A fitted model's guesses for real and hypothetical materials (not calculations):

Within ML-r²SCAN, Ag2GeBr6 (space group P21/c) is found to have a vibrational free energy F_vib at T = 600 K of -248 meV atom⁻¹. Ta5RuZn4 (space group P4/mmm) was studied in ML-r²SCAN, where its universal anisotropic index equals 1.93.